Learned estimates of DFT results for known or invented materials (not calculations):

## tetragonal BaNd<sub>2</sub>MgO<sub>5</sub> in I4/mcm, No. 140
ML-DFT-r2SCAN results
ε(0): 24

## tetragonal Ag<sub>2</sub>AlBS<sub>4</sub> in I-4, No. 82
ML-DFT-r2SCAN results
ε(0): 8

## rhombohedral Ba<sub>4</sub>ZnO<sub>5</sub> in R3, No. 146
ML-r2SCAN, with HSE06's ε∞ results
ε(0): 26

## Mg5TeS4 in I4/mmm
ML-DFT-r2SCAN results
ε(0): 18

## orthorhombic Rb<sub>5</sub>NdO<sub>4</sub> in Pbca, No. 61
ML-DFT-r2SCAN results
ε(0): 9

## orthorhombic AgNbO<sub>2</sub>F<sub>2</sub> in Amm2, No. 38
ML-DFT-r2SCAN results
ε(0): 30

## K2TeCl6 in P31
ML-r2SCAN and r2SCAN+rVV10 results
ε(0): 7

## monoclinic PdGeSbO<sub>6</sub> in C2/c, No. 15
ML-DFT-r2SCAN results
ε(0): 15